Compound  Space group  Theory  Predicted band-gap energy [eV]
Pu32TeSe31  Pm-3m  ML-HSE06  0.00
Rb2CsCl3  P-3m1, trigonal  ML-HSE06  6.27
Cu4La3As4O2  I4/mmm, tetragonal  ML-HSE06  0.00
VZn7Cd24O32  Cm, monoclinic  ML-HSE06  0.04
Sr5CaS6  C2/m  ML-GW (G0W0@r²SCAN)  4.37
Hg3Rb2I8  Cm, monoclinic  ML-HSE06  2.66
ordered InGa0.5Al0.5O3  P1, triclinic  ML-HSE06  3.62
H16C15BrN7  P-1, triclinic  ML-HSE06  4.01
V3SbP6S24  P1, triclinic  ML-HSE06  1.42
Rb3AgMo2O8  P-3m1  ML-HSE06  5.03
PuYPbO6  P-31c, trigonal  ML-HSE06  2.40
Ir3ScBa5O13  R-3m, rhombohedral  ML-HSE06  0.53